Properties predicted by machine learning for known or invented materials

| Formula | Space group | System | Theory | Result |
|---|---|---|---|---|
| CuTe3S4 | P-1 | (010) surface | ML-r2SCAN | vacuum work function 5.03 eV |
| Al | #141 | dilute Ti solute | ML-r2SCAN | E_sol relative to the pure solute element -1.10 eV |
| (001) Cu₃Al surface | #59 | - | ML-RPBE | DFT (RPBE) adsorption energy for H* -0.14 eV |
| Sr₇H₁₂F₂ | #41 | T = 300 K | ML-r2SCAN | phonon thermal conductivity of the isotopically pure crystal 4.6 W/mK |